A fitted model's guesses for known or invented materials.

ML-r2SCAN+rVV10 predicts that LiAgGa2Se4 in I-4 (at 300 K) has a lattice thermal diffusivity of 1.22 mm²/s.
ML-r2SCAN meta-GGA gives LuMoO4F in No. 2 (at a temperature of 300 K) a lattice thermal diffusivity of 1.33 mm²/s.
ML-r2SCAN+U predicts that ordered In0.5Ga0.5CeO3 in No. 146 (at a temperature of 300 K) has a lattice thermal diffusivity of 1.25 mm²/s.
ML-r2SCAN+U gives Y3SbO6 in No. 148 (at a temperature of 300 K) a lattice thermal diffusivity of 1.63 mm²/s.
ML-r2SCAN meta-GGA gives Cs2HgO2 in No. 139 (at a temperature of 300 K) a lattice thermal diffusivity of 1.12 mm²/s.
ML-r2SCAN+rVV10 predicts that ordered MgSe0.5S0.5 in No. 122 (at a temperature of 300 K) has a lattice thermal diffusivity of 9.6 mm²/s.
ML-r2SCAN meta-GGA predicts that BaBiAlO4 in No. 11 (at a temperature of 300 K) has a lattice thermal diffusivity of 0.63 mm²/s.
ML-r2SCAN+rVV10 predicts that Rb2VTe3 in P-1 (at 300 K) has a lattice thermal diffusivity of 0.47 mm²/s.
ML-r2SCAN meta-GGA predicts that MgHgBi2S5 in No. 8 (at a temperature of 300 K) has a lattice thermal diffusivity of 0.60 mm²/s.
ML-r2SCAN+rVV10 predicts that YAgTeSe in No. 35 (at a temperature of 300 K) has a lattice thermal diffusivity of 0.66 mm²/s.
ML-r2SCAN+rVV10 gives NaLiPaSe3 in No. 11 (at a temperature of 300 K) a lattice thermal diffusivity of 0.94 mm²/s.
ML-r2SCAN+rVV10 predicts that ordered Rb1.5Cs0.5S in No. 115 (at a temperature of 300 K) has a lattice thermal diffusivity of 1.45 mm²/s.
ML-r2SCAN meta-GGA gives Sr2ZrCo2Si4O15 in No. 2 (at a temperature of 300 K) a lattice thermal diffusivity of 1.17 mm²/s.
ML-r2SCAN meta-GGA gives AlHfO3 in No. 162 (at a temperature of 300 K) a lattice thermal diffusivity of 8.4 mm²/s.
ML-r2SCAN+rVV10 predicts that Ba3Zn3Cu6Sn4Te12S4 in I-42m (at 300 K) has a lattice thermal diffusivity of 0.59 mm²/s.
ML-r2SCAN+U predicts that CaZr5O11 in No. 63 (at a temperature of 300 K) has a lattice thermal diffusivity of 1.74 mm²/s.